formula; theory; work per unit area to rigidly separate the interface [J/m2]
molybdenum disulfide monolayer in contact with cadmium(10-10); ML-r²SCAN+rVV10; 0.44
gallium(II) sulfide monolayer in contact with chromium(110); ML-r²SCAN+rVV10; 1.52
WSSe monolayer (S side down) in contact with cobalt(10-10); ML-r²SCAN+rVV10; 1.12
monolayer PtSe2 on Ag(100); ML-r²SCAN+rVV10; 0.91
tungsten diselenide monolayer in contact with silver(111); ML-r²SCAN+rVV10; 0.64
molybdenum disulfide monolayer in contact with copper(100); ML-r²SCAN+rVV10; 1.12
bismuth oxyiodide monolayer in contact with silver(100); ML-r²SCAN+rVV10; 0.50
α-In2Se3 monolayer (tetrahedral indium down) in contact with scandium(0001); ML-r²SCAN+rVV10; 6.23
titanium trisulfide monolayer in contact with niobium carbide (100); ML-r²SCAN+rVV10; 0.84
germanium monosulfide monolayer in contact with niobium diselenide; ML-r²SCAN+rVV10; 0.34
monolayer MoSe2 on Pt3Sn(111); ML-r²SCAN+rVV10; 0.92
tungsten disulfide monolayer in contact with titanium nitride (110); ML-r²SCAN+rVV10; 1.10